compound; functional; remark; predicted E_Tauc [eV]
amorphous As18Ga5Te67Se10; ML-r²SCAN with HSE06's shift; "a learned potential made the glass; this method failed a lab check"; 0.65
melt-quenched amorphous Sb4Se71S25; ML-r²SCAN with HSE06's shift; "a learned potential made the glass; this method failed a lab check"; 1.54
melt-quenched amorphous 29Ta2O5·54.2SiO2·16.8HfO2; ML-r²SCAN with HSE06's shift; "a learned potential made the glass; this method failed a lab check"; 5.07
melt-quenched amorphous As10Te21Se59S10; ML-r²SCAN with HSE06's shift; "a learned potential made the glass; this method failed a lab check"; 1.08
amorphous Si10Te56Se34; ML-r²SCAN with HSE06's shift; "a learned potential made the glass; this method failed a lab check"; 0.76
amorphous Ta57Bi43 oxide; ML-r²SCAN with HSE06's shift; "a learned potential made the glass; this method failed a lab check"; 4.07
amorphous Hf58Mo42 oxide; ML-r²SCAN with HSE06's shift; "a learned potential made the glass; this method failed a lab check"; 3.98
melt-quenched amorphous 43ZnO·41SiO2·11WO3·5GeO2; ML-r²SCAN with HSE06's shift; "a learned potential made the glass; this method failed a lab check"; 4.53
melt-quenched amorphous Te0.92Zr0.05Sc0.03O0.794N0.794; ML-r²SCAN with HSE06's shift; "a learned potential made the glass; this method failed a lab check"; 2.46
melt-quenched amorphous 56.9Ta2O5·15.5Nb2O5·27.6TiO2; ML-r²SCAN with HSE06's shift; "a learned potential made the glass; this method failed a lab check"; 4.34
melt-quenched amorphous In25Al13As26Se36; ML-r²SCAN with HSE06's shift; "a learned potential made the glass; this method failed a lab check"; 1.15
amorphous Co55La31Nb14 oxide; ML-r²SCAN with HSE06's shift; "a learned potential made the glass; this method failed a lab check"; 4.06
melt-quenched amorphous 25B2O3·46.2WO3·28.7SiO2; ML-r²SCAN with HSE06's shift; "a learned potential made the glass; this method failed a lab check"; 4.44
melt-quenched amorphous Ge5Sb28Te18S49; ML-r²SCAN with HSE06's shift; "a learned potential made the glass; this method failed a lab check"; 1.25
melt-quenched amorphous 69.8CaO·16.3P2O5·14GeO2; ML-r²SCAN with HSE06's shift; "a learned potential made the glass; this method failed a lab check"; 5.74
melt-quenched amorphous 66.7Ta2O5·33.3SnO2; ML-r²SCAN with HSE06's shift; "a learned potential made the glass; this method failed a lab check"; 4.51